{"compound": "ZnSiSb2", "space_group": "I-42d", "system": "(101) surface", "method": "ML-DFT-r2SCAN", "VBM depth below vacuum [eV]": 4.57}
{"compound": "NdScO3(1 1 2) slab", "space_group": "Pnma", "method": "ML-DFT-r2SCAN", "remark": "4f levels left out", "VBM depth below vacuum [eV]": 6.19}
{"compound": "BeAl2O4", "space_group": "Fd-3m", "system": "(100) surface", "method": "ML-DFT-r2SCAN", "VBM depth below vacuum [eV]": 6.53}
{"compound": "Li2SrAl2O2N2(1 0 0) slab", "space_group": "P42/m", "method": "ML-DFT-r2SCAN", "VBM depth below vacuum [eV]": 2.50}
{"compound": "Pb2Bi2Po2S3(21-30) slab", "space_group": "P-3m1", "method": "ML-DFT-r2SCAN", "VBM depth below vacuum [eV]": 4.77}
{"compound": "Se2O4(1 0 0) slab", "space_group": "P21/c", "method": "ML-r2SCAN+rVV10", "VBM depth below vacuum [eV]": 7.62}
{"compound": "Bi2Te3", "space_group": "P-421c", "system": "(101) surface", "method": "ML-DFT-r2SCAN", "VBM depth below vacuum [eV]": 5.25}
{"compound": "Ca5Lu6O14(3 1 0) slab", "space_group": "Cmc21", "method": "ML-DFT-r2SCAN", "VBM depth below vacuum [eV]": 4.55}
{"compound": "HfZr2Te2S4(11-20) slab", "space_group": "P3121", "method": "ML-DFT-r2SCAN", "VBM depth below vacuum [eV]": 5.61}
{"compound": "NaCrTiS4(0 1 0) slab", "space_group": "P21/c", "method": "ML-DFT-r2SCAN", "VBM depth below vacuum [eV]": 5.46}
{"compound": "CsNaI2(2 0 1) slab", "space_group": "C2/c", "method": "ML-DFT-r2SCAN", "VBM depth below vacuum [eV]": 5.63}
{"compound": "BaAgScSeS2(1 5 0) slab", "space_group": "Cmcm", "method": "ML-DFT-r2SCAN", "VBM depth below vacuum [eV]": 4.65}